1. orthorhombic Ca₂Ge(100)/kesterite Cu₂ZnGeTe₄(001): ML-r2SCAN+rVV10 with HSE06 band edges valence-band offset (Ca₂Ge minus Cu₂ZnGeTe₄) 0.28 eV
2. monoclinic As₂Se₃(010)/tetragonal CuInSe₂(110): ML-r2SCAN+rVV10 with HSE06 band edges valence-band offset (As₂Se₃ minus CuInSe₂) -0.60 eV